Estimates for ideal, clean interfaces

Compound & Functional & Remark & Interface separation energy [J/m^2] \\
\hline
thallium(0001) on top of vanadium nitride (001) (rock salt type) & surrogate r2SCAN+rVV10 & this method has passed no lab check, and failed one on pairs that react & 0.89 \\